Q: What does ML-DFT (r2SCAN) give for MgLu2O4 [Fd-3m]?
A: The ε_elec from r2SCAN is 3.56.

Task: estimate the ML-DFT (r2SCAN) result for NbMnGe [Pnma].
Answer: plasma frequency ωp 2.24 eV